Values estimated by a neural network for known or invented materials (not first-principles results).

Calculations on glassy Al0.56Mg0.35B0.09O0.505N0.547 with ML-r2SCAN+rVV10 (remark: a learned potential made the glass) yield a Young's modulus of 161 GPa.

With ML-r²SCAN, we obtain for amorphous Ti68Ca17W15 (remark: a learned potential made the glass; the modulus is about 15% above a fully relaxed glass's) a Young's modulus of 62 GPa.

Calculations on glassy Si0.84B0.16O0.642N0.852 with ML-r2SCAN+rVV10 (remark: a learned potential made the glass) yield a Young's modulus of 163 GPa.

Calculations on glassy Ga9Te91 with ML-r2SCAN+rVV10 (remark: a learned potential made the glass) yield a Young's modulus of 20 GPa.

With ML-r2SCAN+rVV10, we obtain for amorphous Ti41Ge33Ga26 oxide (remark: a learned potential made the glass) a Young's modulus of 89 GPa.

With ML-r²SCAN, we obtain for melt-quenched amorphous Fe70Ge4B26 (remark: a learned potential made the glass; the modulus is about 15% above a fully relaxed glass's) a Young's modulus of 185 GPa.

With ML-r2SCAN+rVV10, we obtain for glassy 84SnO2·8.8Ga2O3·5.5WO3·1.7Nb2O5 (remark: a learned potential made the glass) a Young's modulus of 123 GPa.

Calculations on amorphous Ag24Se37S39 with ML-r2SCAN+rVV10 (remark: a learned potential made the glass) yield a Young's modulus of 26 GPa.

With ML-r2SCAN+rVV10, we obtain for glassy Hf0.67Ca0.33O0.668N0.668 (remark: a learned potential made the glass) a Young's modulus of 121 GPa.

With ML-r2SCAN+rVV10, we obtain for glassy 44.5Ga2O3·43.8SnO2·11.7Al2O3 (remark: a learned potential made the glass) a Young's modulus of 131 GPa.

Calculations on glassy 78.8ZnO·10.9K2O·6.7Ga2O3·3.6In2O3 with ML-r2SCAN+rVV10 (remark: a learned potential made the glass) yield a Young's modulus of 69 GPa.

Calculations on melt-quenched amorphous Fe38Co36Ti10B16 with ML-r²SCAN (remark: a learned potential made the glass; the modulus is about 15% above a fully relaxed glass's) yield a Young's modulus of 165 GPa.

Calculations on glassy W0.48Y0.3La0.22O1.454N0.511 with ML-r2SCAN+rVV10 (remark: a learned potential made the glass) yield a Young's modulus of 81 GPa.

With ML-r2SCAN+rVV10, we obtain for glassy 58.2TiO2·22.7Nb2O5·19.1Al2O3 (remark: a learned potential made the glass) a Young's modulus of 109 GPa.

With ML-r2SCAN+rVV10, we obtain for amorphous Al47Sr36B17 oxynitride with 51% N (remark: a learned potential made the glass) a Young's modulus of 89 GPa.

Calculations on glassy 73.9TiO2·8.7Bi2O3·17.4WO3 with ML-r2SCAN+rVV10 (remark: a learned potential made the glass) yield a Young's modulus of 88 GPa.

With ML-r2SCAN+rVV10, we obtain for glassy Hf0.32Si0.3La0.27Zr0.11O1.624N0.161 (remark: a learned potential made the glass) a Young's modulus of 102 GPa.

With ML-r2SCAN+rVV10, we obtain for glassy Sn42Ge30As28 (remark: a learned potential made the glass) a Young's modulus of 50 GPa.

Calculations on glassy Al55B45 (2.182 g/cm3) with ML-r2SCAN+rVV10 (remark: a learned potential made the glass) yield a Young's modulus of 148 GPa.

Calculations on amorphous P46Ga36Zn18 oxide with ML-r2SCAN+rVV10 (remark: a learned potential made the glass) yield a Young's modulus of 62 GPa.

Calculations on glassy Hf0.63Sr0.27W0.1O0.767N0.708 with ML-r2SCAN+rVV10 (remark: a learned potential made the glass) yield a Young's modulus of 108 GPa.

Calculations on glassy Si0.58Nb0.24Ba0.18O0.337N1.068 with ML-r2SCAN+rVV10 (remark: a learned potential made the glass) yield a Young's modulus of 119 GPa.

Calculations on glassy Al0.75Hf0.25O0.65N0.65 with ML-r2SCAN+rVV10 (remark: a learned potential made the glass) yield a Young's modulus of 181 GPa.

Calculations on glassy 46Ga2O3·46.7HfO2·7.3ZnO with ML-r2SCAN+rVV10 (remark: a learned potential made the glass) yield a Young's modulus of 122 GPa.